Formula & Symmetry & Method & Resistivity times mean free path along best axis [×10⁻¹⁶ Ω m²] \\
\hline
Sc$_2$ZrMn$_3$Ge$_3$ & Pma2 & ML-r²SCAN & 25.1 \\
Y$_2$MgGa$_2$ & P6$_3$mc & ML-r²SCAN & 26.8 \\
Ba$_4$La$_4$MgAu & R$\bar{3}$m & ML-r²SCAN & 31.9 \\
Mg6PTe5 & C2/m & ML-r²SCAN & 30.8 \\
InGeS & Cmcm & ML-r²SCAN+rVV10 & 23.8 \\
Nb4CuZn5 & Cm & ML-r²SCAN & 12.6 \\
TmY$_2$Cu$_3$ & P4/mmm & ML-r²SCAN & 11.7 \\
GaRh$_5$In$_4$ & P4/mmm & ML-r²SCAN & 14.9 \\
La$_2$Nb$_3$Al$_3$Ga$_3$Au$_4$ & Cm & ML-r²SCAN & 21.3 \\
RuMnAs$_2$ & P4/mmm & ML-r²SCAN & 12.7 \\
PtTe$_2$Se$_4$ & Cmmm & ML-r²SCAN+rVV10 & 14.2 \\
BeAs$_2$ & C2/m & ML-r²SCAN+rVV10 & 64.3 \\